Estimated by a model fitted to DFT

monoclinic HfO2, nearest-neighbor pair of a Te_O substitution and a Ca atom occupying a Hf site by ML-estimated HSE06 (remark: shallow levels aren't counted) => 0/-2 level relative to the VBM 2.65 eV